Machine-learning estimates for materials that may not exist (not calculations):

When the (100) surface of BaYGaO4 (P212121) is calculated with an ML model of the study of adsorption in HSE06+D4 (starting from r2SCAN's structures), the E_ads of OH (HSE06+D4) is 0.64 eV.
We ran an ML model of the study of adsorption in HSE06+D4 (starting from r2SCAN's structures) on the (10-10) CaCd3 surface (P63/mmc) and found that its E_ads of CO (HSE06+D4) is -0.57 eV.
When a (100) slab of Pd2O(SO4) (Cmce) is calculated with an ML model of the study of adsorption in HSE06 (starting from r2SCAN+rVV10's structures), the adsorption energy E_ads of CO calculated with the HSE06 hybrid functional is -0.80 eV.
We ran ML-RPBE on the (100) Mg2ZrCu surface (P4mm) and found that its RPBE adsorption energy of N is -2.02 eV.
We ran ML-r2SCAN meta-GGA on the (10-10) surface of TiPd (P-3) and found that its ΔE_ads(OH) at the r²SCAN level is -2.25 eV.
When the (0001) CrNb3O6 surface (P6322) is calculated with ML-RPBE, the RPBE adsorption energy of O is -0.71 eV.
We ran an ML model of the study of adsorption in HSE06 (starting from r2SCAN's structures) on the (110) Mg2Zn surface (Ibam) and found that its adsorption energy E_ads of H at the HSE06 level is -0.12 eV.
When the (111) Sr3Pt2Sb4 surface (C2/m) is calculated with ML-RPBE, the RPBE adsorption energy of H is -0.10 eV.
We ran ML-RPBE on a (111) slab of MnSO3 (manganese sulfite) (P43212) and found that its RPBE adsorption energy of N is 1.78 eV.
We ran ML-RPBE on the (0001) ScAl2Ge2 surface (P-3m1) and found that its RPBE adsorption energy of O is -1.14 eV.
When the (112) Zn3Sn3P4 surface (P-4m2) is calculated with ML-r2SCAN meta-GGA, the E_ads(H) from r2SCAN is -0.41 eV.
When the (110) CsCl-type MnRh surface is calculated with an ML model of the study of adsorption in HSE06 (starting from r2SCAN's structures), the adsorption energy E_ads of CO calculated with the HSE06 hybrid functional is -1.97 eV.
We ran ML-r2SCAN meta-GGA on the (11-21) surface of ScTaIn (P-62m) and found that its E_ads(H) from r2SCAN is -1.27 eV.
We ran ML-r2SCAN meta-GGA on the (201) Mo2RuTh2 surface (P4/mbm) and found that its ΔE_ads(OH) at the r²SCAN level is -2.15 eV.
We ran ML-r2SCAN meta-GGA on the (010) surface of Y3InN4 (Pmn21) and found that its E_ads(S) from r2SCAN is -1.37 eV.
When the (10-11) surface of MgCd2S3 (R-3c) is calculated with an ML model of the study of adsorption in HSE06+D4 (starting from r2SCAN+rVV10's structures), the ΔE_O* (HSE06+D4) is 1.98 eV.
We ran ML-r2SCAN meta-GGA on a (001) slab of Co2N (dicobalt nitride) (I41/amd) and found that its E_ads(H) from r2SCAN is -0.35 eV.
We ran an ML model of the study of adsorption in HSE06 (starting from r2SCAN's structures) on the (11-20) surface of MgGa4As4S (R3m) and found that its adsorption energy E_ads of CO calculated with the HSE06 hybrid functional is -0.42 eV.
We ran ML-r2SCAN meta-GGA on the (111) Rh8Zn3Al3Sn10 surface (P2) and found that its ΔE_ads(CO) at the r²SCAN level is -1.73 eV.
When a (0001) slab of La (lanthanum) (P63/mmc) is calculated with ML-BEEF-vdW, on RPBE's structures, the BEEF-vdW nitrogen adsorption energy E_ads is -2.31 eV.
We ran an ML model of the study of adsorption in HSE06+D4 (starting from r2SCAN's structures) on the (103) MgNi2Ge2 surface (I4/mmm) and found that its ΔE_H* (HSE06+D4) is -0.14 eV.
We ran an ML model of the study of adsorption in HSE06+D4 (starting from r2SCAN's structures) on the (110) Ta4VFe surface (P4/mmm) and found that its ΔE_F* (HSE06+D4) is -2.28 eV.
We ran ML-r2SCAN meta-GGA on the (100) surface of CaPdBi (F-43m) and found that its ΔE_ads(NH2) at the r²SCAN level is -0.34 eV.
When the (130) NiPd3As2 surface (Ibam) is calculated with an ML model of the study of adsorption in HSE06 (starting from r2SCAN's structures), the adsorption energy E_ads of H at the HSE06 level is -0.31 eV.